Crystal  Space group  Functional  589 nm refractive index
C12H6Lu2O2Te2  P3  ML-r²SCAN+rVV10 shifted to the HSE06 gap  2.41
BaSc2Pd3Se10  P21  ML-r²SCAN shifted to the HSE06 gap  4.07
AgGa2AlLi2Se2S4  Cm  ML-r²SCAN shifted to the HSE06 gap  2.36
C14H12SbHf4O5  C2/m  ML-r²SCAN+rVV10 shifted to the HSE06 gap  2.27
Ni2Al2O5  P4/mmm  ML-r²SCAN+U shifted to the HSE06 gap  2.00
potassium scandium diphosphate  P21/c  ML-r²SCAN shifted to the HSE06 gap  1.60
NbV3O8  Cm  ML-r²SCAN+U shifted to the HSE06 gap  2.46
VKTeO6  Ima2  ML-r²SCAN+U shifted to the HSE06 gap  2.15